Formula  Space group  System  Functional  Remark  Result
hexagonal Bi₃Ho₅  P6₃/mcm  (112̄0) surface plane  ML-r2SCAN+rVV10  -  work function 3.6 eV
monoclinic Nb₃Ti₄Eu₂Na₃O₂₀  P2₁  Sc_Ti, Δμ at the growth limit of lowest defect ΔH_f  ML-r2SCAN with HSE06 band edges  further charges may be stable  formation energy with Fermi level in mid gap 0.5 eV
amorphous As20Ge12Se68  -  -  an ML model of a learned potential  -  density 4.1 g/cm³
Y6ZrS8  Fm-3m  S migration by the interstitial mechanism, path: the easiest  ML-r2SCAN on a learned potential's paths  -  migration barrier 1.0 eV
triclinic Hf₇NiSrO₁₆  P1  Hf_Ni  ML-HSE06 hybrid DFT  further charges may be stable  transition level above valence band (+1/0) 4.1 eV
Ni3Be2Sn2  R3m  -  ML-r2SCAN meta-GGA  -  phonon-limited resistivity at 300 K 12 μΩ cm
rhombohedral SnP₂O₆  R3  -  ML-r2SCAN+rVV10  -  mean lattice thermal conductivity with one isotope of each element at 300 K by the Boltzmann equation in r2SCAN 2.3 W/(m K)
tetragonal Y₂Sn₃As₄Ir₃  I4/mmm  -  ML-r2SCAN meta-GGA  -  plasma frequency 3.5 eV
tetragonal Co₂V₄Sc₄O₁₅  P4₁2₁2  -  ML-r2SCAN+U  -  estimated band gap 1.1 eV
Nb₃Au/Ge(001) Schottky contact  -  -  ML-r2SCAN with HSE06 band edges  this method failed a lab check  electron barrier 0.5 eV
CdAl2SnSb4  I-4  -  ML-r2SCAN meta-GGA  -  electronic permittivity by r2SCAN 13
monoclinic ZrHfLiNaH₂N₄  C2/m  -  ML-r2SCAN meta-GGA  without LO-TO splitting  highest zone-center phonon frequency 2900 cm-1